These calculated values have been blurred a little, so none is exact.

The conduction offset (film less substrate) that approximate r2SCAN+rVV10 with HSE06 band edges assigns to a film of tetragonal BaTiO3 (110) on La2Si2O7 (011) is -3.6 eV.
Note on a film of Er2O2Se (01-11) on Ga2AsP (100) [zincblende (110)] (remark: 4f levels left out): conduction offset (film less substrate) with approximate r2SCAN+rVV10 with HSE06 band edges is about 0.20 eV.
In this work, the conduction offset (film less substrate) for a film of cubic CdSe (110) on ferroelectric orthorhombic ZrO2 (110) at the approximate r2SCAN+rVV10 with HSE06 band edges level is about -1.6 eV.
For the conduction offset (film less substrate) for Cmc21 Ge2ON2(110) on Cmce BaSiN2(010), the approximate r2SCAN+rVV10 with HSE06 band edges value is about -2.69 eV.
Note on a film of AgScO2 (01-12) on 4H SiC (10-10): conduction offset (film less substrate) with approximate r2SCAN+rVV10 with HSE06 band edges is about -1.26 eV.
For a film of Rb2P3 (001) on AgI (100), we find the approximate r2SCAN+rVV10 with HSE06 band edges conduction offset (film less substrate) to be 0.9 eV.
Approximate r2SCAN+rVV10 with HSE06 band edges | a film of SrBi2Ta2O9 (100) on CuBr (100) | conduction offset (film less substrate) | about -1.0 eV
With approximate r2SCAN+rVV10 with HSE06 band edges, the conduction offset (film less substrate) for a film of SrCO3 (001) on SiC (111)B [F-43m] is about 0.50 eV.
With the approximate r2SCAN+rVV10 with HSE06 band edges functional, the conduction offset (film less substrate) for a film of Ca4Bi2O (001) on SnO2 (100) works out to about 1.65 eV.
Note on a film of Sr2Ta2O7 (010) on Ca2SiO4 (100): conduction offset (film less substrate) with approximate r2SCAN+rVV10 with HSE06 band edges is -2.1 eV.
